Approximate values: calculated results with some random noise added.

Our approximate r2SCAN+rVV10 with HSE06 band edges estimate of the valence-band edge of the bottom layer above that of the top layer for monolayer ZrS3 stacked on monolayer Cu2WS4 (remark: this method failed a lab check: barrier for holes) is 0.25 eV.
Note that the approximate r2SCAN+rVV10 with HSE06 band edges valence-band edge of the bottom layer above that of the top layer for ZrSSe on Mo0.5W0.5Se2 (remark: this method failed a lab check: barrier for holes) is 0.33 eV.
Note that the approximate r2SCAN+rVV10 with HSE06 band edges valence-band edge of the bottom layer above that of the top layer for monolayer BN stacked on monolayer InSe (remark: this method failed a lab check: barrier for holes) is about 0.26 eV.
Density functional theory with approximate r2SCAN+rVV10 with HSE06 band edges puts the valence-band edge of the bottom layer above that of the top layer for SrFI on MoSi2N4 (remark: this method failed a lab check: barrier for holes) at about 1.06 eV.
The valence-band edge of the bottom layer above that of the top layer for monolayer antimonene stacked on monolayer TeO2 (remark: this method failed a lab check: barrier for holes), according to approximate r2SCAN+rVV10 with HSE06 band edges, is about -1.0 eV.
System: monolayer SnS2 stacked on monolayer SnSe (remark: unreliable, as it has next to no gap; this method failed a lab check: barrier for holes); functional: approximate r2SCAN+rVV10 with HSE06 band edges; valence-band edge of the bottom layer above that of the top layer: 2.26 eV.
Estimated valence-band edge of the bottom layer above that of the top layer for Mo0.25W0.75S2 on SnS (remark: this method failed a lab check: barrier for holes) (approximate r2SCAN+rVV10 with HSE06 band edges): about -0.08 eV.
With exchange and correlation described by approximate r2SCAN+rVV10 with HSE06 band edges, the valence-band edge of the bottom layer above that of the top layer for HfSeS on MoTeSe (remark: this method failed a lab check: barrier for holes) is about 0.43 eV.
We consider monolayer LaOI stacked on monolayer GaSe (remark: this method failed a lab check: barrier for holes), for which the approximate r2SCAN+rVV10 with HSE06 band edges valence-band edge of the bottom layer above that of the top layer is 0.88 eV.
We consider monolayer WSe2 stacked on monolayer SbI3 (remark: this method failed a lab check: barrier for holes), for which the approximate r2SCAN+rVV10 with HSE06 band edges valence-band edge of the bottom layer above that of the top layer is about -1.38 eV.
